Neural-network predictions (not first-principles results)

ML-r²SCAN run on MgHf2Co3 (space group P4/mmm) finished: bulk modulus B = 116 GPa
ML-r2SCAN with hybrid band edges run on amorphous Al0.6Tm0.4O1.5 on top of GaN (remark: a learned potential made the glass; this method failed a lab check; 4f levels left out) finished: electron barrier height = 2.07 eV
ML-r2SCAN with HSE06 band edges run on Sr3CoNbO7 (space group #41), tungsten at the niobium position (remark: further charges may be stable) finished: acceptor ionization energy (0/-) = 2.64 eV
ML-r²SCAN run on CaZn (space group #63) finished: average linear thermal expansion coefficient at 300 K = 20.1 ppm/K